Compound & Symmetry & Functional & max. phononic bandgap width [cm-1] \\
\hline
In$_2$SiSe & I-42d & ML-r2SCAN+rVV10 & 108 \\
C$_{18}$H$_{38}$N$_4$O$_7$ & C2 & ML-r2SCAN+rVV10 & 1150 \\
LaMgCuF$_7$ & C2/c & ML-DFT-r2SCAN & 11 \\
Ti$_4$Al$_2$Co$_3$O$_{18}$ & C2/c & ML-r2SCAN+U & 11 \\